Machine-learning estimates, not calculations

We ran surrogate HSE06 on a gallium divacancy (V_Ga–V_Ga) in wurtzite gallium mononitride (P6_3mc) (remark: shallow levels aren't counted) and found that its charge-state transition level (3-/4-) referenced to the VBM is 2.67 eV.
When Ba on Hf's site next to interstitial Mn in monoclinic HfO2 (P21/c) is calculated with surrogate HSE06 (remark: shallow levels aren't counted), the charge-state transition level (-/2-) referenced to the VBM is 4 eV.
When Sc on C's site next to interstitial N in 4H-SiC (P63mc) is calculated with ML-HSE06 (remark: shallow levels aren't counted), the charge-state transition level (3+/2+) referenced to the VBM is 0 eV.
We ran ML-estimated HSE06 on the Co–H complex (Co_i–H_i) in θ-aluminum(III) oxide (remark: shallow levels aren't counted) and found that its charge-state transition level (3+/2+) referenced to the VBM is 1.7 eV.
We ran ML-estimated HSE06 on B on C's site next to a vacancy of C in C (Fd-3m) (remark: shallow levels aren't counted) and found that its charge-state transition level (2-/3-) referenced to the VBM is 4.78 eV.
We ran ML-predicted HSE06 on Y on Si's site next to interstitial K in alpha-quartz SiO2 (P3221) (remark: shallow levels aren't counted) and found that its charge-state transition level (2+/+) referenced to the VBM is 0.36 eV.
We ran ML-HSE06 on the Ag–Mo complex (Ag_Ga–Mo_Ga) in monoclinic gallium sesquioxide (remark: shallow levels aren't counted) and found that its charge-state transition level (2+/+) referenced to the VBM is 0.87 eV.
When the Ba–N complex (Ba_Zr–N_O) in monoclinic zirconium(IV) oxide is calculated with estimated HSE06 (remark: shallow levels aren't counted), the charge-state transition level (3+/2+) referenced to the VBM is 1.51 eV.
When the Si–Ni complex (Si_Al–Ni_i) in w-aluminium nitride is calculated with ML-estimated HSE06 (remark: shallow levels aren't counted), the charge-state transition level (0/-) referenced to the VBM is 5.2 eV.
We ran ML-HSE06 on the Na–Si complex (Na_i–Si_i) in diamond cubic elemental silicon (remark: shallow levels aren't counted) and found that its charge-state transition level (0/-) referenced to the VBM is 0.93 eV.